Provenance: each value below was estimated by a machine-learned model emulating the named method, and none was calculated or measured. Some random noise has been added.

As for Ta(110) deposited over 3.9 O atoms per square nanometre on N-ended Ta2N(11-21) (ε-Fe2N structure) (remark: not checked against measurements), the work of separation after relaxation with ML-predicted r2SCAN comes out at 2.52 J/m2.
Checked the ML-predicted HSE06 pair binding energy (neutral charge states, negative if unbound) for a pair of adjacent defects in SiGe, ordered as zinc blende (the real alloy is random) comprising one Co atom in an interstitial position and the N_i defect and got 1.8 eV.
Evaluating the relaxed work of separation (impurity left on the energetically preferred surface) for RuAl(110) in contact with orthorhombic perovskite-type YAlO3(100) across an interface containing O impurities at 9.2e14 cm⁻² (remark: not checked against measurements) with ML-predicted r2SCAN gives about 1.35 J/m².
Note on S at an interstitial site captured by a vacancy left by a missing Al atom in AlAs (F-43m) (remark: all defects neutral): pair binding energy with ML-predicted HSE06 is 2.67 eV.
For the trap binding energy (last interstitial only, all species neutral, positive if trapped) for an interstitial Ta atom attached to the Ge4V complex in silicon, the ML-predicted HSE06 value is 2.4 eV.
The ML-predicted HSE06 prediction for the interstitial trapping energy of H at an interstitial site bound to a single C2V defect in silicon (remark: all defects neutral) is 3.3 eV.
